Calculated results with some random noise added

Compound	Space group	Case	Theory	Complex binding energy (N_O[-1] + Ta_Hf[-1] → (N_O–Ta_Hf)[-2], positive means attraction) [eV]
monoclinic HfO2	P21/c	N on O's site next to Ta on Hf's site	approximate hybrid DFT (HSE06)	-0.46